| compound | symmetry | case | functional | remark | result |
|---|---|---|---|---|---|
| Mg(0001)/monolayer HfSe₂ junction | - | - | ML-r²SCAN+rVV10 | - | unrelaxed work of separation 0.6 J/m² |
| monoclinic yttrium pentaphosphide | P2₁/m | O_P | ML-r²SCAN with HSE06 band edges | further charges may be stable | transition level above valence band (+1/0) 0.6 eV |
| rhombohedral Sr₁₂Ca₅Hf₃Ta₆CO₄₀ | R3m | - | ML-DFT (r2SCAN) | - | shear modulus 76 GPa |
| rhombohedral Ge₄As₂Te₇(0001)/rhombohedral YOF(0001) | - | - | ML-r²SCAN+rVV10 | this method failed a lab check | work of separation 0.3 J/m² |
| rhombohedral Cs₄BeSb₂ | R3̄m | - | ML-r²SCAN+rVV10 | - | formation energy -0.5 eV per atom |
| Ag2ZnSiTe3S | Cm | (001) surface | ML-DFT (r2SCAN) | - | surface energy 0.3 J/m² |
| Hg2TiSe4 | P21/m | (10-1) surface | ML-DFT (r2SCAN) | - | ionization energy 5.7 eV |
| triclinic K₂Ga₂Al₂P₄O₁₆(OH)₂ | P1̄ | - | ML-DFT (r2SCAN) | without LO-TO splitting | highest zone-center phonon 3376 cm⁻¹ |